Surrogate-model predictions

LaMg (110) (Pm-3m) on a Ti3AlN (111) (Pm-3m) substrate by estimated r2SCAN+rVV10 → work of separation 2.4 J/m²
tungsten carbide (10-10) (P-6m2) on a Ru2Si (010) (Pnma) substrate by estimated r2SCAN+rVV10 → work of separation 4.9 J/m²